Estimates for ideal, clean interfaces

Hf3AlN(021)/strontium yttrium oxide (001) by ML-r2SCAN+rVV10 (remark: this method failed a lab check: work of separation) -> interfacial work of separation 2.1 J m⁻²
molybdenum phosphide (0001)/InGaSb2(100) [zincblende (110)] by ML-r2SCAN+rVV10 (remark: this method failed a lab check: work of separation) -> interfacial work of separation 2.7 J m⁻²
cadmium metaarsenate (10-12)/sodium fluoride (100) by ML-r2SCAN+rVV10 -> interfacial work of separation 0.6 J m⁻²
tungsten disilicide (001)/Ba2HfS4(001) by ML-r2SCAN+rVV10 (remark: this method failed a lab check: work of separation) -> interfacial work of separation 0.9 J m⁻²